# Machine-learning estimates for real and hypothetical materials

When Ba2Mo3HfO12 [R-3m, #166] is calculated with ML-r2SCAN+U, the bulk modulus −V(∂P/∂V) is 107 GPa.